Machine-learning estimates, not calculations

bcc Nb(110) deposited on monoclinic LaNbO$_4$(010) by surrogate r2SCAN+rVV10 (remark: this method failed a lab check: work of separation) → ideal work of separation (W$_{sep}$) 1.53 J m⁻²